Estimated by a model fitted to DFT

estimated HSE06 gives the Mg_Si-Sb_C pair in 4H-SiC a binding energy (positive if they attract) (Mg_Si(-1) + Sb_C(+1) → Mg_Si–Sb_C(0)) of 1.66 eV.
ML-HSE06 gives Cu replacing a Hf atom next to Sr replacing a Hf atom in monoclinic HfO2 (P21/c) a binding energy (attraction positive) for Cu_Hf(-2) + Sr_Hf(-2) → Cu_Hf–Sr_Hf(-4) of -0.18 eV.